Approximate values: calculated results with some random noise added.

The migration barrier (within the (0 0 1) plane) that approximate DFT-r2SCAN assigns to Br_{i} migration in anatase titanium(IV) oxide (q = -1) is 0.39 eV.
The approximate DFT-r2SCAN data give the migration barrier (within the (0 0 1) plane) for Zn_{i} migration in ordered zinc-blende InGaAs2 (q = +2) as 0.8 eV.
Property: migration barrier (in all three dimensions); system: Ti migration by the vacancy mechanism in Au (Fm-3m, fcc, on Au's site, paired with a vacancy of Au); approximate DFT-r2SCAN value: 1.1 eV.
The table lists the approximate DFT-r2SCAN migration barrier (within the (0 0 1) plane) for Hf migration by the vacancy mechanism in La2O3 (P-3m1, hexagonal, on La's site, paired with a vacancy of La, charge -2) as about 1.57 eV.
Next is K_{i} migration in wurtzite beryllium monoxide (q = +1), where approximate DFT-HSE06 puts the migration barrier (within the (0 0 1) plane) at about 1.2 eV.
System: Cu_{i} migration in zinc telluride (q = +1); functional: approximate DFT-r2SCAN; migration barrier (in all three dimensions): about 0.4 eV.
Based on approximate DFT-HSE06, the migration barrier (in all three dimensions) for P_{i} migration in corundum aluminum(III) oxide (q = -1) is estimated at 1.5 eV.
The approximate DFT-r2SCAN prediction for the migration barrier (within the (0 0 1) plane) of Pd_{i} migration in ordered zinc-blende InGaAs2 (q = 0) is about 0.08 eV.
The entry for O migration by the vacancy mechanism in BN (P63/mmc, hexagonal, on N's site, paired with a vacancy of N, charge +2) (remark: The guest and the vacancy have formal charges of one sign, so they may repel, and be kept together only by the definition; At the highest saddle the closed shell isn't the lowest electronic state) records the approximate DFT-HSE06 migration barrier (within the (0 0 1) plane) as 6.80 eV.
Q: What is the approximate DFT-HSE06 migration barrier (in all three dimensions) for Mg_{i} migration in zinc telluride (q = +2)? A: about 0.49 eV.
[approximate DFT-HSE06] The migration barrier (along [0 0 1]) for S migration by the interstitial mechanism in ZrSiO4 (I41/amd, zircon-type, charge -2) (remark: In r2SCAN a form with the displaced host atom further from the guest, or the host further rearranged, lies up to 0.7 eV below the lowest compact form) is about 0.58 eV.
The entry for As_{i} migration in zinc-blende ZnS (q = -1) records the approximate DFT-HSE06 migration barrier (in all three dimensions) as about 0.5 eV.
Here the migration barrier (along [0 1 0]) for Hf_{i} migration in θ-aluminum(III) oxide (q = +4) (remark: The lowest form distorts the whole of the smaller supercell, so paths through it had only the larger one's lighter search; In r2SCAN a form with the displaced host atom further from the guest, or the host further rearranged, lies up to 0.3 eV below the lowest compact form) is given by approximate DFT-r2SCAN as about 2.1 eV.
Property: migration barrier (in all three dimensions); system: Si_{i} migration in gallium monophosphide (q = +2); approximate DFT-HSE06 value: 1.22 eV.
In approximate DFT-r2SCAN, the migration barrier (in all three dimensions) associated with In_{i} migration in magnesium monoxide (q = +3) (remark: In r2SCAN a form with the displaced host atom further from the guest, or the host further rearranged, lies up to 0.9 eV below the lowest compact form) is 1.6 eV.
